Estimated by a model fitted to DFT

- Ca2Ge(100) [Pnma]/BaZrN2(001) [P4/nmm] interface: ML-estimated r2SCAN+rVV10 separation work 1.14 J m-2
- PbTi3O7(001) [P2_1/m]/Cs2ZrCl6(111) [Fm-3m] interface: ML-estimated r2SCAN+rVV10 separation work 0.46 J m-2
- NbIr(101) [P4/mmm]/ZrSi2(001) [Cmcm] interface: ML-estimated r2SCAN+rVV10 separation work 3.79 J m-2
- Sb(0001) on Ti2N(101) (anti-rutile structure): ML-estimated r2SCAN+rVV10 (remark: this method has passed no lab check, and failed one on pairs that react) ideal work of separation (W_sep) 1.97 J m-2